Learned estimates of DFT results for real and hypothetical materials:

We ran ML-DD-RSH-CAM on O vacancy in Er2TeO6 [P321] (remark: further charges may be stable; 4f levels left out) and found that its (0/1+) charge transition level above the VBM is 3.55 eV.
When a carbon substitutional on oxygen in CaMg₃(GeO₃)₄ [#155] is calculated with ML-r2SCAN with HSE06 band edges (remark: further charges may be stable), the (0/1+) charge transition level above the VBM is 3.08 eV.